Learned estimates of DFT results for known or invented materials (not calculations).

[ML-r2SCAN meta-GGA] InSnSbO6 [R3m, no. 160]: bulk modulus = 187 GPa
[ML-GGA-PBEsol] Y12Hf15C28 [R-3m]: shear modulus = 128 GPa
[ML-r²SCAN+U] MgGa6WO12 [P-1, no. 2] (remark: without LO-TO splitting): highest zone-center phonon = 782 cm⁻¹
[ML-r²SCAN+rVV10] Ca2SnCO4ClBr [P-1, no. 2]: formation energy = -2.31 eV per atom
[ML-r2SCAN meta-GGA] a-ScYSiLaOx (Sc:Y:Si:La = 39:31:15:15) (remark: a learned potential made the glass): estimated gap with tail states = 4.19 eV
[ML-r2SCAN meta-GGA] LiCu(SO4)2 [C2/m, no. 12]: hole mass = 2.78 m_e
[ML-r²SCAN+rVV10 with HSE06 band edges] ML SnSe2 contacted by Au(110) (remark: this method failed a lab check): electron barrier = 0.03 eV
[ML-r2SCAN meta-GGA] WIn12Sn3 [P4/mmm, no. 123]: plasma frequency = 4.97 eV
[ML-r²SCAN+rVV10 with HSE06 band edges] ML α-In2Se3 (octahedral In down) contacted by Pd(111) (remark: this method failed a lab check): electron barrier = -0.20 eV
[ML-r²SCAN+rVV10] a-Al-B-O-N (cation ratio Al:B = 65:35, N/(N+O) = 0.43) (remark: a learned potential made the glass): density = 2.79 g/cm³
[ML-r²SCAN+rVV10] amorphous C48Si52 at 2.225 g/cm³ (remark: a learned potential made the glass): Young's modulus = 163 GPa
[ML-r2SCAN meta-GGA] BaAu2SrS4 [Pban]: shear modulus = 19.1 GPa
[ML-r2SCAN meta-GGA] Cs4CuH4Au [P4/mnc], (211) surface: adsorption energy of Cl by r2SCAN = -2.07 eV
[ML-r2SCAN meta-GGA] Ba3SrCa10La10 [Immm]: shear modulus = 10.5 GPa
[ML-r2SCAN meta-GGA] Y2O2Se [P-3m1, no. 164]: electronic permittivity = 5.07
[ML-r²SCAN+rVV10] B10H10F2O4S2 [P-1, no. 2]: hole mass = 5.4 m_e